CaPr2Ga2 (space group I4/mmm)
functional: ML-r²SCAN
figure of merit ρ0λ: 29.2 ×10⁻¹⁶ Ω m²

orthorhombic Al5 Sr2 Zn3 (space group Ibam)
functional: ML-r²SCAN
lowest bulk plasmon energy: 12.6 eV

amorphous La21.9W6.6Hf6.6Si1.5O53.4N10.2
functional: ML-r²SCAN with HSE06's shift
remark: a learned potential made the glass; this method failed a lab check
n(633 nm): 2.130

rhombohedral Ga6 In21 V1 W1 (space group R-3m)
functional: ML-r²SCAN
(ρλ)_max (worst transport axis): 25.3 ×10⁻¹⁶ Ω m²

triclinic Cr1 S14 Sn2 Y6 (space group P1)
functional: ML-r²SCAN
maximum phonon gap: 23 1/cm

triclinic Al12 Cd1 O24 Sn5 (space group P1)
functional: ML-r²SCAN
average sound speed v_avg: 3.27 km s⁻¹

cubic Cl6 Cs2 Na1 Pm1 (space group Fm-3m)
functional: ML-r²SCAN+rVV10
Debye temperature: 207 K

rhombohedral Cr1 La2 Mo1 O6 (space group R-3), calculated at 300 K
functional: ML-r²SCAN
median vg of heat-carrying phonons: 2.66 km s⁻¹

monoclinic Ca2 In2 O5 (space group C2/m), calculated at 300 K
functional: ML-r²SCAN
median vg of heat-carrying phonons: 3.31 km s⁻¹

monoclinic Ca(ClO4)2 (calcium perchlorate) (space group P21/c)
functional: ML-r²SCAN
first moment of the normalized phonon density of states: 497 1/cm

orthorhombic Cu2 Ge1 La1 N1 (space group Cmcm)
functional: ML-r²SCAN
L* value: 68.7

Ca2Au3Ga2 (space group Cmcm)
functional: ML-r²SCAN
average interband ε₂ between 800 and 2500 nm: 42.9